Approximate values: calculated results with some random noise added.

This section concerns monolayer HfSe2 stacked on monolayer HfSeS (remark: this method failed a lab check: barrier for holes), whose hole barrier from the lower sheet into the upper in approximate r2SCAN+rVV10 with HSE06 band edges is about 0.1 eV.
With exchange and correlation described by approximate r2SCAN+rVV10 with HSE06 band edges, the hole barrier from the lower sheet into the upper for monolayer GeSe stacked on monolayer HgI2 (remark: this method failed a lab check: barrier for holes) is -1.6 eV.
Approximate r2SCAN+rVV10 with HSE06 band edges puts the hole barrier from the lower sheet into the upper for monolayer BiOCl stacked on monolayer Mo0.5W0.5Se2 (remark: this method failed a lab check: barrier for holes) at 2.72 eV.
The approximate r2SCAN+rVV10 with HSE06 band edges data give the hole barrier from the lower sheet into the upper for monolayer phosphorene stacked on monolayer MoSSe (remark: this method failed a lab check: barrier for holes) as -0.7 eV.
In the approximate r2SCAN+rVV10 with HSE06 band edges description of monolayer MoS2 stacked on monolayer WSe2 (remark: this method failed a lab check: barrier for holes), the hole barrier from the lower sheet into the upper is about 0.6 eV.
The value we adopt for the approximate r2SCAN+rVV10 with HSE06 band edges hole barrier from the lower sheet into the upper of monolayer antimonene stacked on monolayer HgI2 (remark: this method failed a lab check: barrier for holes) is -1.4 eV.
Result for monolayer MoTe2 stacked on monolayer antimonene (remark: this method failed a lab check: barrier for holes), approximate r2SCAN+rVV10 with HSE06 band edges level, hole barrier from the lower sheet into the upper: 0.81 eV.
With approximate r2SCAN+rVV10 with HSE06 band edges, the hole barrier from the lower sheet into the upper for SnS2 on ZrNCl (remark: this method failed a lab check: barrier for holes) is about 0.4 eV.
For the hole barrier from the lower sheet into the upper of monolayer ZrNI stacked on monolayer ZrSSe (remark: this method failed a lab check: barrier for holes), approximate r2SCAN+rVV10 with HSE06 band edges yields -0.6 eV.
For a system consisting of GeSe on Sb2Te2Se (remark: this method failed a lab check: barrier for holes), the approximate r2SCAN+rVV10 with HSE06 band edges hole barrier from the lower sheet into the upper is -0.19 eV.
If approximate r2SCAN+rVV10 with HSE06 band edges is used for PtSeTe on SnS (remark: this method failed a lab check: barrier for holes), the resulting hole barrier from the lower sheet into the upper is -0.50 eV.
